A machine-learned model estimated all of the following values to approximate the stated functional; they are not calculations or measurements. Some random noise has been added.

The ML-r²SCAN value of the energy of segregation (dopant at the optimal interface site minus dopant in the semiconductor) for a single Sn atom replacing Si in the interfacial region of NbGe$_{2}$/Si(001) (remark: an idealized interface) is -0.4 eV.
For interstitial vanadium at the interface of SiGe(110) with an overlayer of Ti$_{5}$Ge$_{3}$ (remark: an idealized interface), ML-r²SCAN gives the segregation energy (best interface site versus semiconductor bulk, negative values favour pile-up) as -1.5 eV.
Going by ML-r²SCAN, the dopant segregation energy for the Bi_Si substitutional defect sitting between the Er$_{2}$Pt film and the SiGe(110) surface (remark: an idealized interface) should be -1.5 eV.
With ML-r²SCAN, the dopant segregation energy (positive if the dopant prefers the semiconductor interior to every interface site) for an interstitial O atom at the interface of Si(001) with an overlayer of IrSn (remark: an idealized interface) is -1.0 eV.
The ML-r²SCAN prediction for the segregation energy (final minus initial energy as the dopant leaves the semiconductor interior for the best interface site) of substitutional As at the interface of Si(110) with an overlayer of HfZn$_{2}$ (remark: an idealized interface) is about -0.86 eV.
ML-r²SCAN segregation energy for substitutional Zn at the interface between W (bcc) and SiGe(001) (remark: an idealized interface): about -0.85 eV.
Modelling Sb occupying one Si site at the Si(001) face beneath a layer of NiGe (remark: an idealized interface) with ML-r²SCAN, one finds that the segregation energy per dopant atom is about -0.6 eV.
